| Compound | Space group | System | Method | Remark | Result |
|---|---|---|---|---|---|
| Li₆Na₂SSe₃ | No. 225 | - | ML-r2SCAN | - | energy of formation -1.39 eV per atom |
| H₂ITb | No. 166 | - | ML-r2SCAN+rVV10 | - | hole mass 0.302 m_e |
| (331) Cu₄GdHg surface | No. 216 | - | ML-r2SCAN | - | surface energy 1.53 J/m² |
| Fe4Co3Si | R-3m | Co and Fe on each other's sites, charge: 0 | ML-r2SCAN | - | energy to exchange two nearby atoms 0.01 eV |
| amorphous Ta₀.₇₃Hf₀.₂Y₀.₀₇Ox | - | - | ML-r2SCAN+rVV10 | a learned potential made the glass | Young's modulus 101 GPa |
| amorphous Hf-Si-O-N (cation ratio Hf:Si = 60:40, N/(N+O) = 0.22) | - | - | ML-r2SCAN+rVV10 | a learned potential made the glass | formation energy -2.92 eV/atom |
| BaCd2Sb2 | P-3m1 | (0001) surface | ML-r2SCAN+rVV10 | - | surface energy 0.51 J/m² |
| In₂Nb₄O₁₃ | No. 12 | - | ML-r2SCAN | - | bulk modulus 152 GPa |
| Mg₂Tl | No. 63 | single Mg ↔ Tl site swap, charge: 0 | ML-r2SCAN | - | energy to exchange two nearby atoms 0.49 eV |
| BaAuSi3 | I4mm | - | ML-r2SCAN | without LO-TO splitting | top optical phonon 324 cm⁻¹ |
| single-layer MoSSe (S side down) in contact with CoSi₂(111) | - | - | ML-r2SCAN+rVV10 | - | unrelaxed work of separation 0.41 J/m² |
| AgTiSeCl6 | C2/c | at 300 K | ML-r2SCAN | - | isotopically pure lattice thermal conductivity 0.58 W/(m K) |
| WSi2 on InAlP2(001) | - | - | ML-r2SCAN | - | interface energy 1.89 J/m² |
| HgBe2O3 | Cc | Hg and Be on each other's sites, charge: 0 | ML-r2SCAN+rVV10 | - | energy to exchange two nearby atoms 2.54 eV |
| Cd₄Se₅Zn | No. 119 | - | ML-HSE06 | - | estimated band gap 1.61 eV |
| NiAuAl4 | P4/mmm | (101) surface | ML-r2SCAN | - | adsorption energy of NH3 by r2SCAN -0.96 eV |
| FeSi-type RhSi(110) with a Ni(001) overlayer | - | - | ML-r2SCAN+rVV10 | this method failed a lab check | work of separation 3.95 J/m² |
| single-layer BiOBr in contact with PtTe | - | - | ML-r2SCAN+rVV10 with HSE06 band edges | this method failed a lab check | electron barrier -0.04 eV |
| AgCuAl2S4 | Pc | interstitial Cu, in the growth that favours it most | ML-r2SCAN+rVV10 with HSE06 band edges | further charges may be stable | formation energy with Fermi level in mid gap 1.54 eV |
| Ba3LaSb3 | P21/c | (100) surface | ML-r2SCAN | - | surface energy 0.45 J/m² |
| amorphous Ta–As–Sb–Te (3 at.% Ta, 12 at.% As, 39 at.% Sb and 46 at.% Te) | - | - | ML-r2SCAN+rVV10 | a learned potential made the glass | density 5.87 g/cm³ |
| ScZn₁₂ contact on Si(001), with interfacial N | - | - | ML-r2SCAN | - | interface energy 0.73 J/m² |
| Li₂S₄ScTi | No. 10 | - | ML-r2SCAN | - | shear modulus 43.6 GPa |
| Eu₂Ge₄NiRu₃ | No. 115 | - | ML-r2SCAN | - | estimated band gap 0.00 eV |
| AcCd₄Mg₂ | No. 139 | - | ML-r2SCAN | - | shear modulus 24.1 GPa |
| Ca2YPaO6 | R3 | Pa vacancy, in the growth that favours it most | ML-r2SCAN with HSE06 band edges | further charges may be stable | formation energy with Fermi level in mid gap 4.79 eV |
| BaCa₉S₈Se₄Sr₂ | No. 2 | evaluated at temperature T = 300 K | ML-r2SCAN+rVV10 | - | isotopically pure lattice thermal conductivity 5.4 W/(m K) |
| Co₄Ge₃Pt₆Sn₃ | No. 2 | - | ML-r2SCAN | - | plasma frequency 2.98 eV |
| (110) L21 InMnPd₂ surface | - | - | ML-r2SCAN | - | work function 4.45 eV |
| In₄O₉Sr₃ | No. 155 | - | ML-r2SCAN+rVV10 | - | shear modulus 47.7 GPa |
| amorphous Ga75Ge19Ni6 oxynitride with 50% N | - | - | ML-r2SCAN with HSE06's shift | a learned potential made the glass; this method failed a lab check | estimated Tauc gap 2.82 eV |
| cubic LaSn₃(100) on a cubic Cs₂TeCl₆(100) substrate | - | - | ML-r2SCAN+rVV10 with HSE06 band edges | this method failed a lab check | electron barrier 0.67 eV |